Output of a DFT surrogate for known or invented materials (not calculations):

According to ML-r2SCAN, RbBaPr3Pd3O12 (P-4m2) has a bulk elastic modulus of 144 GPa.